Rough figures, taken from calculations and perturbed at random

theta-aluminum(III) oxide in C2/m, complex of a vacant aluminum site and a vacant oxygen site by approximate HSE → (0/-1) acceptor level above the valence band 1.43 eV
monoclinic HfO2 in P21/c, In on Hf's site next to Ti on Hf's site by approximate HSE (remark: the host may rearrange around In_Hf–Ti_Hf(+1)) → (+1/0) donor level above the valence band -0.14 eV
cubic diamond (carbon), complex of a germanium substitutional and a magnesium substitutional by approximate HSE → (-1/-2) double acceptor level above the valence band 5.08 eV
β-trisilicon tetranitride, complex of substitutional carbon on the nitrogen site and substitutional hafnium on the silicon site by approximate HSE → (0/-1) acceptor level above the valence band 2.27 eV
aluminium nitride, complex of substitutional boron on the aluminum site and substitutional yttrium on the aluminum site by approximate HSE → (+1/0) donor level above the valence band 0.66 eV
monoclinic ordered Hf0.5Zr0.5O2 in Pc, complex of a vacant hafnium site and interstitial hydrogen, alloy with ordered site occupancy by approximate HSE → (-1/-3) transition level above the valence band 1.52 eV
HfSiO4 in I41/amd, Ti on Hf's site by approximate HSE → (0/-1) acceptor level above the valence band 3.6 eV
diamond cubic Si in Fd-3m, Pt on Si's site next to Sb on Si's site by approximate HSE → (+1/0) donor level above the valence band 0.48 eV
4H-carborundum, complex of substitutional chlorine on the carbon site and substitutional titanium on the silicon site by approximate HSE → (+2/+1) double donor level above the valence band 1.86 eV
monoclinic ZrO2 in P21/c, N on O's site next to Ti on Zr's site by approximate HSE → (+2/-1) transition level above the valence band 2.04 eV